Predictions of a model fitted to DFT for possibly hypothetical materials (not simulated directly).

At the ML-r2SCAN level, Hf4Ga3Al (Pmm2) shows a reflectivity at 633 nm of 46.3 %.
According to ML-r2SCAN, RhNi7 (Fm-3m, No. 225) has a reflectivity at 633 nm of 71.0 %.
At the ML-r2SCAN level, La3Ir3Ge2 (Cmcm, No. 63) shows a reflectivity at 633 nm of 49.8 %.
According to ML-r2SCAN, Fe4Pd15Pt (P4/mmm, No. 123) has a reflectivity at 633 nm of 69.2 %.